At the ML-r²SCAN+rVV10 level, SbBr3F2 [I-4] shows a hydrostatic pressure coefficient of the energy gap of -85 meV/GPa.

According to ML-r²SCAN, CsCaVO4 [Cmcm] has a hydrostatic pressure coefficient of the energy gap of 8 meV/GPa.

At the ML-r²SCAN level, FeMg2HfO6 [R3] shows a hydrostatic pressure coefficient of the energy gap of 3 meV/GPa.

According to ML-r²SCAN, Sr2TmNbO6 [Imm2] (remark: 4f levels left out) has a hydrostatic pressure coefficient of the energy gap of 13 meV/GPa.

According to ML-r²SCAN, CuMg(CO3)2 [P-1] has a hydrostatic pressure coefficient of the energy gap of -4 meV/GPa.

At the ML-r²SCAN level, Y6CrGe2S14 [P1] shows a hydrostatic pressure coefficient of the energy gap of -14 meV/GPa.

According to ML-r²SCAN, Ti3O5(SO3) [P1] has a hydrostatic pressure coefficient of the energy gap of -3 meV/GPa.

At the ML-r²SCAN+U level, Cu2Mn3Ti(PO4)6 [P1] shows a hydrostatic pressure coefficient of the energy gap of 4 meV/GPa.

According to ML-r²SCAN+U, Y2TiGeSe2O10 [P-1] has a hydrostatic pressure coefficient of the energy gap of 3 meV/GPa.

According to ML-r²SCAN+rVV10, Ge40H26K2O8 [C2/c] has a hydrostatic pressure coefficient of the energy gap of -82 meV/GPa.

At the ML-r²SCAN+U level, LaAuS4 [Pnc2] shows a hydrostatic pressure coefficient of the energy gap of -57 meV/GPa.

According to ML-r²SCAN+rVV10, Ba4SiAs4 [P-43n] has a hydrostatic pressure coefficient of the energy gap of -20 meV/GPa.

At the ML-r²SCAN level, Ca3MgO4 [Pmn21] shows a hydrostatic pressure coefficient of the energy gap of 36 meV/GPa.

At the ML-r²SCAN+rVV10 level, Sc2AlInTe6 [P1] shows a hydrostatic pressure coefficient of the energy gap of -61 meV/GPa.

According to ML-r²SCAN+rVV10, SnCe2Se3S3 [R3] has a hydrostatic pressure coefficient of the energy gap of 7 meV/GPa.

According to ML-r²SCAN+rVV10, Mg4SiS6 [Cc] has a hydrostatic pressure coefficient of the energy gap of 2 meV/GPa.

According to ML-r²SCAN, MgGa2B4O10 [P-1] has a hydrostatic pressure coefficient of the energy gap of 60 meV/GPa.

According to ML-r²SCAN+rVV10, Li2Ti2SnTe8Au6 [P-1] has a hydrostatic pressure coefficient of the energy gap of -44 meV/GPa.

According to ML-r²SCAN+U, Ni4Mn3O10 [Cmce] has a hydrostatic pressure coefficient of the energy gap of 6 meV/GPa.

At the ML-r²SCAN+U level, CrMnW2O8 [Cmmm] shows a hydrostatic pressure coefficient of the energy gap of -18 meV/GPa.

At the ML-r²SCAN level, SrB2O4 [R3c] shows a hydrostatic pressure coefficient of the energy gap of 79 meV/GPa.

According to ML-r²SCAN+rVV10, Ba4GeAs4 [P3] has a hydrostatic pressure coefficient of the energy gap of -19 meV/GPa.

According to ML-r²SCAN, Ba2Zr3Cu4F24 [P-1] has a hydrostatic pressure coefficient of the energy gap of -13 meV/GPa.